Predictions of a model fitted to DFT for real and hypothetical materials.

According to ML-r2SCAN, InMgSc in #189 has an estimated bandgap of 0.00 eV.
At the ML-r²SCAN+rVV10 level, an Au(100) contact to 1L Bi2Se3 shows a Wad (unrelaxed) of 0.76 J m⁻².